Estimated by a model fitted to DFT

ML-predicted HSE06 predicts that one Be atom in an interstitial position paired with the P-on-C substitution at nearest-neighbour distance in 4H-SiC has a binding energy of the complex formed via P_C(+1) + Be_i(+2) → P_C–Be_i(+3) of -0.86 eV.
ML-estimated HSE06 predicts that a single W atom replacing Hf as a nearest neighbour of substitutional Mo on the Hf site in monoclinic HfO2 (space group P21/c) has an energy released by the reaction Mo_Hf(0) + W_Hf(0) → Mo_Hf–W_Hf(0) of 0.05 eV.